1. VSb2Se7 [C2/c]: ML-r²SCAN+rVV10 isotopically pure average lattice thermal conductivity at 300 K (r2SCAN, BTE) 1.0 W/m·K
2. monoclinic HfSe3(10-1) with a cubic TiN(100) overlayer, lattice match 2: ML-r²SCAN+rVV10 with HSE06 band edges (remark: this method failed a lab check) n-type Schottky barrier 0.6 eV
3. TaRu/diamond(110) stack: ML-r²SCAN with HSE06 band edges (remark: this method failed a lab check) n-type Schottky barrier 4.4 eV
4. tetragonal Hf5Te4(110)/cubic Na(110), lattice match 2: ML-r²SCAN+rVV10 (remark: this method failed a lab check) interfacial work of separation 0.7 J m-2
5. Sc3Cu3GeSbOs [Cm]: ML-r²SCAN+rVV10 Drude plasma frequency 2.5 eV
6. Sc/AlGaSb2(001) stack: ML-r2SCAN interfacial energy -1.6 J m-2
7. Al12Fe7(141) slab [Imma]: ML-r2SCAN specific surface energy 1.8 J m-2
8. Cs4CI3 [Cmmm]: ML-r2SCAN effective mass of holes 10 m0
9. CuIrZr2 [Pmc21]: ML-r2SCAN Drude plasma frequency 2.8 eV
10. crystalline Au3Cu on amorphous ZrO2: ML-r2SCAN (remark: a learned potential made the glass; this method failed a lab check) effective work function (EWF) 4.8 eV
11. amorphous Ta61Te39 oxide: ML-r2SCAN (remark: a learned potential made the glass) static k value 21
12. Rh3Ru8Fe4Zr5Pu10 [P4/mmm]: ML-r2SCAN Drude plasma frequency 2.1 eV
13. melt-quenched amorphous 85.1TiO2–12.1P2O5–2.9Ta2O5 (mol%): ML-r2SCAN (remark: a learned potential made the glass) static k value 20
14. Bi2Ge3O9 [P63/m], Se on Ge's site: an ML model of the study of a defect (r²SCAN, against HSE06's band edges, with one trapped carrier's self-interaction removed) (remark: further charges may be stable) formation energy of the defect with the Fermi level at mid-gap, under growth conditions that favour it 1.5 eV
15. GaCoMo [I4mm], neutral vacancy on the Ga sublattice, Ga-rich: ML-r2SCAN defect formation energy 1.9 eV
16. In3Rh4Hf2 [P-3m1]: ML-r2SCAN Drude plasma frequency 3.4 eV